Cs3Au2Br in P4/mmm by ML-r²SCAN => ΔH_f -0.90 eV per atom
orthorhombic TiZrPb2O6 in Amm2 by ML-r²SCAN => elastic shear modulus 48.6 GPa
trigonal W4B4Se11S in P-3m1 by ML-r2SCAN+rVV10 => predicted band gap E_g 1.34 eV
In6CN3 in I4122 by ML-r²SCAN => average linear thermal expansivity at T = 300 K 11.9 10⁻⁶/K